ML-r2SCAN+rVV10 gives the (011) surface of K2AgVS4 (space group P-1) (from the bulk band edges) an ionization potential of 4.61 eV.